Estimates, from a fitted model

For each compound: ML-estimated Vickers hardness [gigapascals]; ML-estimated average volume per atom [Å³]; ML-estimated coefficient of linear thermal expansion [10⁻⁶/K]; ML-estimated bulk modulus [GPa]; ML-estimated ΔH_f [eV per atom]
Mg1.98Sb0.02Cd11, 1.01 21 27.6 48.5 -0.03
Ti0.9W0.1C, 31.4 10.4 7.8 255 -0.92
TiAu12 (I4/mmm), 1.95 16.8 15.8 157 -0.06
Pt0.85Si0.15P, 8.7 15.7 10.0 186 -0.55
TbTaMo0.2W0.8C3, 19.0 12.3 7.0 245 -0.53
Co3Ge, 5.2 11.4 13.4 192 -0.13
Ta0.77V0.23C, 33.4 10.7 7.5 327 -0.68
Cd2CuS3, 1.58 22 7.6 67 -0.60
NiB4, 25.8 7.4 7.7 227 -0.13
AgCo2, 1.87 13.2 16.0 143 0.21
Ca0.01Ni0.99MgC2O6, 5.3 9.2 12.2 121 -1.91
Bi2Nb3O6, 6.5 15.0 8.9 118 -2.15
KLi2, 0.150 36 50.7 7.3 0.01
Ti3GeC, 9.3 13.9 8.9 164 -0.82
Ti1.1Fe1.9, 10.3 13.0 11.2 182 -0.27
SmEuAgO3, 5.5 16.1 9.1 100 -2.75